| crystal | space group | case | theory | remark | result |
|---|---|---|---|---|---|
| tetragonal K$_{5}$Ag$_{5}$F$_{16}$ | I$\bar{4}$m2 | - | ML-DFT-r2SCAN | - | bare plasma frequency ω$_{pl}$ 1.74 eV |
| monoclinic Sr$_{9}$Ca$_{2}$Ta$_{6}$Sn$_{3}$O$_{32}$ | C2/c | - | ML-DFT-r2SCAN | - | formation energy -3.11 eV atom⁻¹ |
| Ti(10$\bar{1}$1)/ZnSe(110), lattice match 2 | - | - | ML-r²SCAN+rVV10 with HSE06 band edges | this method failed a lab check | Schottky barrier height for electrons 0.33 eV |
| Pt$_{3}$Au on HfO$_{2}$ | - | - | ML-DFT-r2SCAN | a learned potential made the glass | work of separation W$_{sep}$ without relaxation 1.22 J/m^2 |
| PtSb contact on InAlAs$_{2}$(001) | - | - | ML-DFT-r2SCAN | - | interfacial energy 0.61 J/m^2 |
| monoclinic Ag$_{2}$Ge$_{4}$O$_{9}$ | C2/m | aluminum atom occupying a germanium lattice site | ML-r²SCAN with HSE06 band edges | further charges may be stable | (−1/0) defect level above the top of the valence band 1.06 eV |
| ScSn$_{2}$ contact on GaN(000$\bar{1}$) | - | - | ML-r²SCAN with HSE06 band edges | this method failed a lab check | Schottky barrier height for electrons 0.44 eV |
| Ir | Fm-3m | dilute Nb solute | ML-DFT-r2SCAN | - | ΔH$_{sol}$ (elemental solute reference) -2.17 eV |
| triclinic Mg$_{3}$Ge$_{6}$O$_{9}$N$_{4}$ | P$\bar{1}$ | neutral oxygen-site vacancy, O-rich conditions | ML-DFT-r2SCAN | - | E$_{f}$ 3.77 eV |
| Ti5Co8Rh2In5 | I4/mmm | - | ML-DFT-r2SCAN | - | shear modulus μ 83 GPa |
| Hf contact on Ge(110) | - | - | ML-r²SCAN with HSE06 band edges | this method failed a lab check | Schottky barrier height for electrons 0.54 eV |
| orthorhombic Ba$_{4}$CoNi | Pmc2$_{1}$ | - | ML-r²SCAN, quasi-harmonic to first order | - | average linear CTE at 300 K (r2SCAN) 18.1 10⁻⁶/K |
| KCuHfSeS2 | Cmcm | - | ML-DFT-r2SCAN | - | static dielectric constant ε$_{0}$ 33.5 |
| amorphous Ta36As10Te38S16 | - | - | ML-DFT-r2SCAN | a learned potential made the glass | static relative permittivity ε$_{r}$ 19.6 |
| In0.25Al0.75Sb/Si0.28125Ge0.71875 on Si0.75Ge0.25(001) | - | - | ML-HSE06 with spin–orbit coupling | this method failed a lab check | valence band offset of In$_{0.25}$Al$_{0.75}$Sb with respect to Si$_{0.28125}$Ge$_{0.71875}$ 0.52 eV |
| hexagonal NbN(10$\bar{1}$0)/ScTaO$_{4}$(110) | - | - | ML-r²SCAN+rVV10 with HSE06 band edges | this method failed a lab check | Schottky barrier height for electrons 2.81 eV |
| Hf$_{x}$Sn$_{1-x}$O$_{2}$ (x = 0.9)/1L MoS$_{2}$ | - | - | ML-r²SCAN with hybrid band edges | a learned potential made the glass; this method failed a lab check | CBO (barrier for electrons) 1.86 eV |
| HfO$_{2}$(001) (tetragonal zirconia structure) covered by Pd(001) | - | - | ML-r²SCAN+rVV10 | this method failed a lab check | work of separation W$_{sep}$ 1.31 J/m^2 |
| tetragonal Cs$_{3}$Ru$_{2}$OCl$_{10}$ | I4/mmm | - | ML-DFT-HSE06 | - | estimated electronic band gap 1.04 eV |
| orthorhombic MoNiPt | Pmmn | - | ML-DFT-r2SCAN | - | bulk modulus K 274 GPa |
| 1L GaSe/CoSi$_{2}$(111) | - | - | ML-r²SCAN+rVV10 | - | ideal work of separation (unrelaxed) 0.32 J/m^2 |
| Zr12AgMg3 | P4/mmm | - | ML-DFT-r2SCAN | - | bare plasma frequency ω$_{pl}$ 2.65 eV |
| interface of LaAl$_{x}$In$_{1-x}$O$_{3}$ (x = 0.25) with NaSbO$_{3}$ on a (001) LaGaO$_{3}$ substrate | - | - | an ML model of a dielectric-dependent hybrid with spin–orbit coupling | this method failed a lab check | conduction band offset of NaSbO$_{3}$ with respect to LaAl$_{0.25}$In$_{0.75}$O$_{3}$ -3.04 eV |
| Pd$_{5}$In$_{3}$ contact on GaN(10$\bar{1}$0) | - | - | ML-r²SCAN with HSE06 band edges | this method failed a lab check | Schottky barrier height for electrons 1.44 eV |